These calculated values have been blurred a little, so none is exact

compound	symmetry	system	functional	remark	charge-state transition level (0/-) referenced to the VBM [eV]
monoclinic HfO2	-	F–Zr complex (F_i–Zr_Hf)	approximate HSE	the host may rearrange around Zr_Hf–F_i(0); Zr_Hf–F_i can rearrange into a lower defect	0.97
quartz (SiO2)	#154	H–Mg complex (H_i–Mg_Si)	approximate HSE	-	2.19